Rough figures, taken from calculations and perturbed at random

monoclinic HfO2 (P21/c), Ba on Hf's site next to Si on Hf's site | approximate HSE06 (remark: the host may rearrange around Ba_Hf–Si_Hf(+1); a lower state of Ba_Hf–Si_Hf(+1) may be missing; the host may rearrange around Ba_Hf(+1); a lower state of Ba_Hf(+1) may be missing) | pair binding energy at total charge +1: 2.15 eV